Estimated by a model fitted to DFT

- polar orthorhombic HfO2, Ca_Hf-K_Hf pair: ML-predicted HSE06 association energy for Ca_Hf(0) + K_Hf(0) → Ca_Hf–K_Hf(0) 1.23 eV
- cubic In2O3, Mg on In's site next to interstitial Mn: ML-HSE06 complex binding energy with E_F at mid-gap 1.99 eV
- cubic Y2O3 [Ia-3], H at an interstitial site and P occupying one O site on neighbouring sites: ML-estimated HSE06 E_B (neutral) 3.96 eV
- anatase TiO2, C_i interstitial beside substitutional Sn on the Ti sublattice: ML-predicted HSE06 binding energy evaluated at mid-gap 0.1 eV